Estimates for ideal, clean interfaces

{"compound": "P-3m1 TiTe2(0001) on Cmce P(010)", "method": "surrogate r2SCAN+rVV10", "remark": "this method failed a lab check: work of separation", "ideal work of separation [J m⁻²]": 0.3}
{"compound": "Ibam SiSe2(100) on I41/amd YPO4(110)", "method": "surrogate r2SCAN+rVV10", "ideal work of separation [J m⁻²]": 0.3}
{"compound": "perovskite lanthanum rhodate (001) with an orthorhombic ZrGeTe4 (010) overlayer", "method": "surrogate r2SCAN+rVV10", "ideal work of separation [J m⁻²]": 0.7}
{"compound": "monoclinic tantalum pentoxide (100) with a hexagonal potassium phosphide (10-10) overlayer", "method": "surrogate r2SCAN+rVV10", "ideal work of separation [J m⁻²]": 0.7}
{"compound": "rhombohedral MgAl2Se4 (0001) with a rock-salt lithium fluoride (100) overlayer", "method": "surrogate r2SCAN+rVV10", "ideal work of separation [J m⁻²]": 0.2}
{"compound": "rhombohedral nickel chloride (0001) with a cubic rubidium sulfide (111) overlayer", "method": "surrogate r2SCAN+rVV10", "ideal work of separation [J m⁻²]": 0.2}
{"compound": "chromium (110) on silicon carbide (10−10) (4H type)", "method": "surrogate r2SCAN+rVV10", "remark": "this method failed its lab check", "ideal work of separation [J m⁻²]": 3.5}
{"compound": "bcc lithium (100) with a cubic TmAu (111) overlayer", "method": "surrogate r2SCAN+rVV10", "ideal work of separation [J m⁻²]": 1.8}